Q: What does ML-RPBE give for the (1 1 0) surface plane of PtPd₂Ni₅Cr₆ [Cmme]?
A: The hydrogen adsorption energy calculated with the RPBE functional is -0.5 eV.

Task: estimate the ML-r²SCAN with HSE06's shift result for amorphous Nb78P17Si5 oxynitride with 50% N (remark: a learned potential made the glass; this method failed a lab check).
Answer: predicted optical gap E_opt from Tauc extrapolation 3.0 eV

Task: estimate the ML-r²SCAN result for ScBi₃S₆ [R3̄].
Answer: m_h 1.3 mₑ

Task: estimate the ML-r²SCAN+rVV10 result for a-Sb₁₈Nb₈Ga₁₂Se₆₂ (remark: a learned potential made the glass).
Answer: density ρ 5.0 g/cc

Q: What does ML-r²SCAN give for CaPd4Ag2 [I4/mmm]?
A: The bulk resistivity at room temperature is 9 μΩ-cm.

Task: estimate the ML-r²SCAN+rVV10 result for a film of cubic Nb₃Sn (111) on monoclinic Lu₂SiO₅ (111̄) (remark: this method failed a lab check).
Answer: work of separation per unit area 2.0 J m-2

Task: estimate the ML-r²SCAN+U result for KMo2(P2O7)2 [P-1].
Answer: bulk modulus K 51 GPa

Task: estimate the ML-r²SCAN result for Ca₂SrH₆ [Pnma].
Answer: G 30 GPa

Task: estimate the ML-r²SCAN result for PdCoO2 on AlGaSb2(001).
Answer: interfacial energy -3.6 J m-2

Q: What does ML-r²SCAN+rVV10 give for a film of cubic CdTe (111)B on tetragonal La₂O₂Te (103) (remark: this method failed a lab check)?
A: The work of separation per unit area is 0.7 J m-2.

Task: estimate the ML-r²SCAN result for Cu2Ga2Sb [P2/m].
Answer: G 26 GPa

Q: What does ML-HSE give for Mn₃AlSbPt₁₆ [C2]?
A: The predicted E_gap is 0.0 eV.

Q: What does ML-r²SCAN give for amorphous La37Nb34Al29 oxide (remark: a learned potential made the glass)?
A: The static relative permittivity ε_r is 19.

Task: estimate the ML-r²SCAN+rVV10 result for the (101̄1) surface plane of TiCuBiO₄ [P3].
Answer: surface energy σ 0.8 J m-2

Task: estimate the ML-r²SCAN result for CdNa₂S₂ [P2₁/c] (remark: without LO-TO splitting).
Answer: top zone-centre optical mode 310 cm⁻¹

Task: estimate the ML-RPBE result for the (1 1 0) surface plane of Ni₂MgSb₂ [I4/mmm].
Answer: hydrogen adsorption energy calculated with the RPBE functional 0.0 eV

Q: What does ML-r²SCAN with HSE06's shift give for a-Si₀.₆₁Sr₀.₃₉O₁.₄₄₇N₀.₁₀₉ (remark: a learned potential made the glass; this method failed a lab check)?
A: The predicted optical gap E_opt from Tauc extrapolation is 5.7 eV.

Task: estimate the ML-r²SCANh result for K₂C₆O₁₃ [C2/m].
Answer: static dielectric constant ε_0 4.5

Task: estimate the ML-r²SCAN with HSE06 band edges result for TiSe deposited on AlGaN₂ (101̄0) (remark: this method failed a lab check).
Answer: electron barrier height 1.4 eV

Q: What does ML-LDA give for the (112̄1) surface plane of CoTa₆B₂ [P6̄2m]?
A: The E_vac − E_F is 4.5 eV.

Q: What does ML-r²SCAN give for CuGa₂ deposited on Ga₂AsP (110)?
A: The interfacial energy is 0.8 J m-2.

Task: estimate the ML-r²SCAN result for ScRbF₄ [Cmcm] (remark: without LO-TO splitting).
Answer: top zone-centre optical mode 580 cm⁻¹

Task: estimate the ML-r²SCAN+rVV10 result for amorphous 67.5HfO₂–18.3Al₂O₃–14.2MgO (mol%) (remark: a learned potential made the glass).
Answer: formation energy per atom -3.5 eV/atom

Task: estimate the ML-GW (G0W0 from HSE06) result for KGa3Re8Cl12 [R32].
Answer: predicted E_gap 3.3 eV